Surrogate-model predictions

Crystal  Functional  Remark  Ideal work of separation [J m-2]
Pm-3m TmIn3(110) on Pm-3m TbZn(111)  estimated r²SCAN+rVV10  -  2.42
Im3̄m Li(111)/I4₁/amd ThCl₄(101)  estimated r²SCAN+rVV10  this method failed a lab check: work of separation  0.69
R3̄m CaUO₄(011̄2)/P6₃/mmc YCuO₂(112̄0)  estimated r²SCAN+rVV10  -  1.17
Cmce Ga(001)/P6₃/mmc Ti(101̄1)  estimated r²SCAN+rVV10  -  3.47
Ca(001)/Re-ended ReB₂(0001) interface  estimated r²SCAN+rVV10  this method has passed no lab check, and failed one on pairs that react  2.31
I4₁/a CaWO₄(112)/R3̄m SrZrN₂(101̄4)  estimated r²SCAN+rVV10  -  0.93
Fm3̄m Au(111)/Pnma ScAlO₃(100)  estimated r²SCAN+rVV10  this method failed a lab check: work of separation  0.86
Cu₃Au(111)/RhSi(001) interface  estimated r²SCAN+rVV10  this method has passed no lab check, and failed one on pairs that react  2.71
Pnma IrSi(101)/Pnma SnS(100)  estimated r²SCAN+rVV10  this method failed a lab check: work of separation  0.75
P4/mmm CoPt(101)/P3̄m1 PtTe₂(0001)  estimated r²SCAN+rVV10  -  1.62
P6̄m2 NbN(101̄0)/F4̄3m CdS(100)  estimated r²SCAN+rVV10  this method failed a lab check: work of separation  0.6
Fd-3m Ge(100) on Fm-3m Rb2O(110)  estimated r²SCAN+rVV10  -  1.49
I4₁md NbP(101)/P3̄m1 SnS₂(0001)  estimated r²SCAN+rVV10  this method failed a lab check: work of separation  2.07
Fm3̄m LaMg₃(111)/Fm3̄m Na₂S(110)  estimated r²SCAN+rVV10  this method failed a lab check: work of separation  0.94
P6₃/mmc Ti₂InN(101̄0)/I4₁/amd HfSiO₄(110)  estimated r²SCAN+rVV10  this method failed a lab check: work of separation  0.94
I4/mmm Th₂N₂Te(101)/F4̄3m SiC(110)  estimated r²SCAN+rVV10  -  1.18